Output of a DFT surrogate

Crystal, Space group, Theory, Direct absorption onset at α = 10 μm⁻¹ [eV]
rhombohedral Ca2NiO6W, R-3m, ML-r2SCAN+U shifted to the HSE06 gap, 4.34
monoclinic CuF6RhV2, P2_1/c, ML-r2SCAN shifted to the HSE06 gap, 1.66